The numbers that follow are not calculations or measurements: all are machine-learned estimates of what the specified method would give. Some random noise has been added.

For a system consisting of NiAl(110) bonded to Sc-terminated aluminium diboride-structured ScB$_{2}$(11$\bar{2}$1) with B at an areal density of 10.7 nm^-2 in between (remark: not checked against measurements), the surrogate DFT (r2SCAN) relaxed adhesion energy (work per area to split the interface, minimized over which surface keeps the impurity) is 3.04 J m-2.
If you need the pair binding energy for neutral pair from neutral constituents (positive = bound) for silicon on the tellurium site adjacent to vanadium in an interstitial position in zinc-blende ZnTe, surrogate hybrid DFT (HSE06) gives 3.37 eV.
The surrogate hybrid DFT (HSE06) functional places the complex binding energy (neutral defects, isolated defects minus complex) for a scandium interstitial defect complexed with carbon on the nitrogen site in c-BN at 5.00 eV.
Our surrogate hybrid DFT (HSE06) estimate of the association energy (positive = bound) for neutral pair from neutral constituents for tungsten at a substitutional site next to interstitial zirconium in Ge is 2.3 eV.
The surrogate DFT (r2SCAN) prediction for the bulk-to-interface transfer energy (dopant energy at the best interface site minus that in the semiconductor) of an interface between Hf$_{2}$Pd and Si(001) containing B on the Si sublattice (remark: an idealized interface) is -0.9 eV.
According to surrogate hybrid DFT (HSE06), the complex binding energy (isolated defects minus complex) for neutral defects for Cl on As's site next to interstitial Mn in cubic BAs (F-43m) equals 1.0 eV.
